Estimated by a model fitted to DFT

Ir (space group Fm-3m), Zn migration by the vacancy mechanism, fcc, on Ir's site, paired with a vacancy of Ir by surrogate r²SCAN → migration barrier 2.34 eV
alpha-Al₂O₃, pair made of substitutional yttrium on the aluminum site and substitutional antimony on the aluminum site (YAl–SbAl) by surrogate HSE06 → binding energy (positive if they attract) (between neutral defects) 0.25 eV
monoclinic ZrO₂ (space group P2₁/c, monoclinic), pair made of an interstitial cobalt atom and substitutional germanium on the zirconium site (Coᵢ–Ge_Zr) by ML-predicted HSE06 → binding energy (positive if they attract) (Ge_Zr(0) + Co_i(+3) → Ge_Zr–Co_i(+3)) 0.78 eV
InGaZnO₄ (space group P2/m, monoclinic), pair made of substitutional strontium on the zinc site and substitutional calcium on the gallium site (SrZn–CaGa), ordered alloy by ML-estimated HSE06 → binding energy (positive if they attract) (Ca_Ga(+1) + Sr_Zn(0) → Ca_Ga–Sr_Zn(+1)) 0.4 eV
c-Si, pair made of a bismuth substitutional and a barium substitutional (BiSi–BaSi) by ML-estimated HSE06 (remark: shallow levels aren't counted) → transition level above valence band (0/-1) 0.77 eV
beta-Ga₂O₃, pair made of substitutional titanium on the gallium site and substitutional tantalum on the gallium site (TiGa–TaGa) by ML-HSE06 → binding energy (positive if they attract) (Fermi level at the conduction band's bottom) 0.08 eV
hexagonal La2O3 (space group P-3m1), F on O's site next to interstitial Mn by surrogate HSE06 → binding energy (positive if they attract) (F_O(+1) + Mn_i(-1) → F_O–Mn_i(0)) 0.42 eV
wurtzite GaN (space group P63mc), Mn on Ga's site next to P on N's site by estimated HSE06 (remark: shallow levels aren't counted) → transition level above valence band (+2/+1) 0.47 eV